Surrogate-model predictions

1. h-boron nitride [P63/mmc], C_B–Ta_B: ML-predicted HSE06 E_b (C_B^{+1} + Ta_B^{+2} ⇌ (C_B-Ta_B)^{+3}, energy released on pairing) -1.48 eV
2. α-quartz germania [P3121], Cr hopping between interstitial positions, +1 charge state: ML-estimated HSE06 migration barrier 0.3 eV
3. germanium, N_Ge–P_Ge: ML-predicted HSE06 E_b (N_Ge^{-1} + P_Ge^{+1} ⇌ (N_Ge-P_Ge)^{0}, energy released on pairing) 1.1 eV
4. aluminum nitride, As_N–C_N: estimated HSE06 (remark: shallow levels aren't counted) (+1/0) defect level above the top of the valence band 1.9 eV
5. m-hafnia, Ba_Hf–Sr_Hf: ML-HSE06 (remark: shallow levels aren't counted) (0/-2) defect level above the top of the valence band 1.55 eV
6. zircon-type ZrSiO4 [I41/amd], S hopping between interstitial positions, -2 charge state: surrogate r²SCAN migration barrier 0.37 eV
7. copper(I) oxide [Pn-3m], Br_O–O_Cu: ML-predicted HSE06 (remark: shallow levels aren't counted) (-1/-2) defect level above the top of the valence band 1.88 eV
8. zinc-blende SiGe, Be_i–O_i, chemically ordered alloy: estimated HSE06 (remark: shallow levels aren't counted) (+2/0) defect level above the top of the valence band 0.35 eV
9. α-aluminum oxide [R-3c], Ge_Al–Li_Al: ML-HSE06 E_b (Ge_Al^{-1} + Li_Al^{-2} ⇌ (Ge_Al-Li_Al)^{-3}, energy released on pairing) -0.65 eV
10. zinc-blende AlAs [F-43m], Nb on Al's site next to interstitial H: surrogate HSE06 E_b (Nb_Al^{0} + H_i^{+1} ⇌ (Nb_Al-H_i)^{+1}, energy released on pairing) 1.06 eV
11. rhombohedral perovskite LAO, Sr_Al–Zn_La: surrogate HSE06 (remark: shallow levels aren't counted) (+1/0) defect level below the bottom of the conduction band 4.85 eV
12. zinc-blende ZnSe [F-43m], Al on Zn's site next to F on Se's site: ML-predicted HSE06 (remark: shallow levels aren't counted) (+2/0) defect level above the top of the valence band 1.75 eV